Machine-learning estimates, not calculations

Crystal, Symmetry, Case, Method, Remark, Result
alpha-quartz SiO2, P3221, complex of the Sn_Si substitutional defect and Ga substituting for Si at nearest-neighbour separation, ML-estimated HSE06, -, binding energy (positive if they attract) (between neutral defects) 0.15 eV
CaF2, -, "La_int [+3], fluorite-type", ML-r2SCAN, -, energy barrier for diffusion (excluding formation) 3.05 eV
CdTe, F-43m, "interstitially diffusing S [0], zinc-blende", ML-estimated HSE06, -, activation energy for migration 0.72 eV
InGaZnO4, P2/m, "Mg at an In site next to substitutional Ta on the Ga sublattice, an ordered alloy", ML-predicted HSE06, -, binding energy with pair and constituents neutral 3.2 eV
baddeleyite-type HfO2, -, nearest-neighbour configuration of Cd at a site normally held by Hf and substitutional Ag on the Hf site, surrogate HSE06, shallow levels aren't counted, transition level below conduction band (-3/-4) 3.37 eV
bixbyite In2O3, -, S on the O site beside a Nb atom occupying an In site, estimated HSE06, shallow levels aren't counted, E(+4/+2) − E_VBM 1.01 eV
cubic Sc2O3, Ia-3, Mg on Sc's site next to P on Sc's site, ML-predicted HSE06, shallow levels aren't counted, "+1/-1 level, VBM-referenced 4.12 eV"
wurtzite AlN, -, Ge_Al-Re_Al pair, ML-HSE06, -, binding energy of the complex formed via Ge_Al(+1) + Re_Al(+2) → Ge_Al–Re_Al(+3) -1.03 eV
bulk hexagonal BN, -, Fe_i defect in the first coordination shell of the S_N substitutional defect, surrogate HSE06, shallow levels aren't counted, transition level for +2/+1 relative to the VBM 1.81 eV
α-Al2O3, R-3c, Cd_Al-Ge_Al complex, ML-predicted HSE06, shallow levels aren't counted, transition level above valence band (+2/+1) 0.12 eV
C, Fd-3m, F_i defect as a nearest neighbour of a single C vacancy, ML-predicted HSE06, -, charge-conserving binding energy for v_C(0) + F_i(-1) → v_C–F_i(-1) 4.2 eV
silver (Ag), "Fm-3m, no. 225", "vacancy-mediated vanadium diffusion on the Ag sublattice, fcc", ML-estimated DFT-r2SCAN, -, migration barrier 0.59 eV